Predictions of a model fitted to DFT for known or invented materials (not calculations).

With ML-r2SCAN with HSE06 band edges, we obtain for B on Sn's site in BaGaSnCl (P3m1) (remark: further charges may be stable) a transition level above valence band (0/-1) of 0.23 eV.
Calculations on Be-site Cu (Cu_Be) in ZnBe3Se4 (P-43m) with ML-r2SCAN with HSE06 band edges (remark: further charges may be stable) yield a transition level above valence band (0/-1) of 1.22 eV.
With ML-r2SCAN+rVV10 with HSE06 band edges, we obtain for F on Te's site in K2ZnTe2 (P-4m2) (remark: further charges may be stable) a transition level above valence band (0/-1) of 1.57 eV.
With ML-r2SCAN with HSE06 band edges, we obtain for a P-on-Ga antisite (P_Ga) in InGa2P3 (Cc) (remark: further charges may be stable) a transition level above valence band (0/-1) of 1.85 eV.
With ML-r2SCAN with HSE06 band edges, we obtain for Ca-site Li (Li_Ca) in Ca3Pb4S7 (P2/c) (remark: further charges may be stable) a transition level above valence band (0/-1) of 0.00 eV.
Calculations on Se-site F (F_Se) in Cu2CdSiTe2Se2 (Fmm2) with ML-r2SCAN+rVV10 with HSE06 band edges (remark: further charges may be stable) yield a transition level above valence band (0/-1) of 1.06 eV.
Calculations on a Ni-on-S antisite (Ni_S) in ZnNiP2S6 (C2) with ML-DD-RSH-CAM (remark: further charges may be stable) yield a transition level above valence band (0/-1) of 2.29 eV.
Calculations on Ta-site Ru (Ru_Ta) in TbTaO4 (C2/c) with ML-r2SCAN with HSE06 band edges (remark: further charges may be stable; 4f levels left out) yield a transition level above valence band (0/-1) of 2.84 eV.